{"formula": "Li₇Yb₂MnPd₂N₂", "sg": "Imm2", "xc": "ML-r2SCAN", "electron spin polarisation at ε_F [%]": -2}
{"formula": "Mg₃Ni₄Ge₄", "sg": "I-43m", "xc": "ML-r2SCAN", "intensity reflection coefficient at 650 nm [%]": 56}
{"formula": "amorphous Ge90In10 oxide", "xc": "ML-r2SCAN+rVV10", "remark": "a learned potential made the glass", "average coordination number of the cations": 4.2}
{"formula": "YTiCo₂", "sg": "P4/mmm", "xc": "ML-r2SCAN", "real relative permittivity (n² − k²) at 633 nm": 10}